Estimated by a model fitted to DFT

[ML-estimated r2SCAN+rVV10] P42/mnm CoF2(101) on Fm-3m BaS(100): work of separation (WoS) = 0.83 J m-2
[ML-estimated r2SCAN+rVV10] ScAs(100) (Fm3̄m) deposited on ThOS(001) (P4/nmm) (remark: this method failed a lab check: work of separation): work of separation (WoS) = 1.43 J m-2
[ML-estimated r2SCAN+rVV10] Cmcm CaTi2O4(021) on I4/mmm TaNi2(001): work of separation (WoS) = 3.17 J m-2
[ML-estimated r2SCAN+rVV10] Ta₂C(101̄0) (P3̄m1) deposited on GeF₂(101) (P2₁2₁2₁) (remark: this method failed a lab check: work of separation): work of separation (WoS) = 3.02 J m-2
[ML-estimated r2SCAN+rVV10] Ag(100) (Fm3̄m) deposited on Rh₂P(111) (Fm3̄m): work of separation (WoS) = 2.19 J m-2
[ML-estimated r2SCAN+rVV10] Au(100) (Fm3̄m) deposited on TaRu(111) (P4/mmm): work of separation (WoS) = 3.54 J m-2
[ML-estimated r2SCAN+rVV10] Cu₂GeTe₃(010) (Imm2) deposited on Nb₂GaC(0001) (P6₃/mmc): work of separation (WoS) = 2.86 J m-2
[ML-estimated r2SCAN+rVV10] CdGeAs₂(101) (I4̄2d) deposited on PbF₂(110) (Fm3̄m): work of separation (WoS) = 0.43 J m-2
[ML-estimated r2SCAN+rVV10] CrO₂(110) (P4₂/mnm) deposited on Ta₂Se(001) (P4/nmm): work of separation (WoS) = 0.86 J m-2
[ML-estimated r2SCAN+rVV10] ZrGe₂(021) (Cmcm) deposited on Al(111) (Fm3̄m): work of separation (WoS) = 1.72 J m-2
[ML-estimated r2SCAN+rVV10] Nb₃B₂(110) (P4/mbm) deposited on NbB(001) (Cmcm): work of separation (WoS) = 5.69 J m-2
[ML-estimated r2SCAN+rVV10] NiGe(101) (Pnma) deposited on CaF₂(111) (Fm3̄m) (remark: this method failed a lab check: work of separation): work of separation (WoS) = 0.34 J m-2
[ML-estimated r2SCAN+rVV10] MoP(0001) (P6̄m2) deposited on La₄Ti₃O₁₂(0001) (R3̄) (remark: this method failed a lab check: work of separation): work of separation (WoS) = 1.87 J m-2
[ML-estimated r2SCAN+rVV10] TiSi₂(001) (Fddd) deposited on LaFeO₃(110) (Pnma) (remark: this method failed a lab check: work of separation): work of separation (WoS) = 1.39 J m-2
[ML-estimated r2SCAN+rVV10] NiAl(110) (Pm3̄m) deposited on Co₂B(101) (I4/mcm): work of separation (WoS) = 4.08 J m-2
[ML-estimated r2SCAN+rVV10] ThNi₂(101̄1) (P6/mmm) deposited on Nb₆C₅(110) (C2/m): work of separation (WoS) = 3.47 J m-2
[ML-estimated r2SCAN+rVV10] ZnSe₂(110) (Pa3̄) deposited on BaTiO₃(210) (P4mm): work of separation (WoS) = 0.65 J m-2
[ML-estimated r2SCAN+rVV10] W(100) (Pm3̄n) deposited on TaSb₂(001) (C2/m): work of separation (WoS) = 4.34 J m-2
[ML-estimated r2SCAN+rVV10] Pm-3n Mo3Si(110) on Ia-3 AgSbF6(110) (remark: this method failed a lab check: work of separation): work of separation (WoS) = 3.23 J m-2
[ML-estimated r2SCAN+rVV10] YbPd(111) (Pm3̄m) deposited on BaNiF₆(112̄0) (R3̄m) (remark: this method failed a lab check: work of separation): work of separation (WoS) = 4.72 J m-2
[ML-estimated r2SCAN+rVV10] MoSi₂(001) (I4/mmm) deposited on SrMg₂Sb₂(101̄1) (P3̄m1) (remark: this method failed a lab check: work of separation): work of separation (WoS) = 0.98 J m-2
[ML-estimated r2SCAN+rVV10] Fe(110) in contact with PdSi(111) (remark: this method has passed no lab check, and failed one on pairs that react): interfacial cleavage energy = 3.7 J m-2
[ML-estimated r2SCAN+rVV10] Li₂S(110) (Fm3̄m) deposited on SrSnO₃(001) (Pnma): work of separation (WoS) = 1.37 J m-2
[ML-estimated r2SCAN+rVV10] Ti₅Al₂C₃(0001) (R3̄m) deposited on GeF₂(100) (P2₁2₁2₁) (remark: this method failed a lab check: work of separation): work of separation (WoS) = 2.86 J m-2